Surrogate-model predictions

formula; functional; ideal work of separation (W_sep) [J m⁻²]
orthorhombic CoGe2 (110)/CsCl-type ThTe (111); ML-estimated r²SCAN+rVV10; 3
tetragonal Pd4Se (110)/cubic ScS (100); ML-estimated r²SCAN+rVV10; 2.7
cubic La (111)/tetragonal NbAs (101); ML-estimated r²SCAN+rVV10; 3
cubic LaH2 (111)/cubic BaMoO3 (100); ML-estimated r²SCAN+rVV10; 2